Neural-network predictions for possibly hypothetical materials

Within ML-r2SCAN, triclinic Ca<sub>5</sub>Ga<sub>5</sub>Si<sub>3</sub>Sn<sub>2</sub>H<sub>5</sub> (space group P1) is found to have a phonon free energy at 100 K of 66 meV per atom. orthorhombic Na<sub>2</sub>ZnF<sub>4</sub> (space group Pnma) was studied in ML-r2SCAN, where its phonon free energy at 100 K equals 41 meV per atom. trigonal Cs<sub>3</sub>Nb<sub>3</sub>O<sub>6</sub>(BO<sub>3</sub>)<sub>2</sub> (space group P31m) was studied in ML-r2SCAN, where its phonon free energy at 100 K equals 71 meV per atom. NaVS3 (space group P-1) was studied in ML-r²SCAN+U, where its phonon free energy at 100 K equals 35 meV per atom. Within ML-r2SCAN, orthorhombic Ti<sub>4</sub>Sb<sub>2</sub>MoP<sub>4</sub>Au (space group Cmm2) is found to have a phonon free energy at 100 K of 37 meV per atom. Within ML-r2SCAN, SnGePb8S10 (space group P-1) is found to have a phonon free energy at 100 K of 13 meV per atom. Within ML-r²SCAN+rVV10, monoclinic Ag<sub>2</sub>CdSiTe<sub>2</sub>S<sub>2</sub> (space group C2) is found to have a phonon free energy at 100 K of 22 meV per atom. orthorhombic Ca<sub>3</sub>TiGeCS<sub>9</sub> (space group Pnc2) was studied in ML-r²SCAN+U, where its phonon free energy at 100 K equals 43 meV per atom.